According to ML-r²SCAN with HSE06's shift, non-crystalline tungsten titanium silicon hafnium oxide (Ti/(W+Ti+Si+Hf) = 0.18, Si/(W+Ti+Si+Hf) = 0.11, Hf/(W+Ti+Si+Hf) = 0.04) (remark: a learned potential made the glass; this method failed a lab check) has a predicted optical band gap E$_{g}$ from the Tauc plot of 4.08 eV.
According to ML-r²SCAN with HSE06's shift, non-crystalline yttrium zirconium titanium oxide (Zr/(Y+Zr+Ti) = 0.25, Ti/(Y+Zr+Ti) = 0.07) (remark: a learned potential made the glass; this method failed a lab check) has a predicted optical band gap E$_{g}$ from the Tauc plot of 4.73 eV.
At the ML-r²SCAN with HSE06's shift level, non-crystalline Te-Ga-Ge (32 at.% Ga and 7 at.% Ge, balance Te) (remark: a learned potential made the glass; this method failed a lab check) shows a predicted optical band gap E$_{g}$ from the Tauc plot of 0.84 eV.
At the ML-r²SCAN with HSE06's shift level, non-crystalline aluminum phosphorus bismuth oxide (Al$_{0.85}$P$_{0.11}$Bi$_{0.04}$O$_{1.61}$) (remark: a learned potential made the glass; this method failed a lab check) shows a predicted optical band gap E$_{g}$ from the Tauc plot of 5.27 eV.
According to ML-r²SCAN with HSE06's shift, non-crystalline tin hafnium tungsten silicon oxide (Hf/(Sn+Hf+W+Si) = 0.3, W/(Sn+Hf+W+Si) = 0.07, Si/(Sn+Hf+W+Si) = 0.07) (remark: a learned potential made the glass; this method failed a lab check) has a predicted optical band gap E$_{g}$ from the Tauc plot of 3.57 eV.
At the ML-r²SCAN with HSE06's shift level, non-crystalline tellurium aluminum oxide (Te$_{0.83}$Al$_{0.17}$O$_{1.915}$) (remark: a learned potential made the glass; this method failed a lab check) shows a predicted optical band gap E$_{g}$ from the Tauc plot of 3.66 eV.
According to ML-r²SCAN with HSE06's shift, non-crystalline HfSiON (31.7 at.% Hf, 6 at.% Si, 35.5 at.% O and 26.7 at.% N) (remark: a learned potential made the glass; this method failed a lab check) has a predicted optical band gap E$_{g}$ from the Tauc plot of 3.55 eV.
At the ML-r²SCAN with HSE06's shift level, non-crystalline hafnium silicon barium oxide (Si/(Hf+Si+Ba) = 0.25, Ba/(Hf+Si+Ba) = 0.23) (remark: a learned potential made the glass; this method failed a lab check) shows a predicted optical band gap E$_{g}$ from the Tauc plot of 5.76 eV.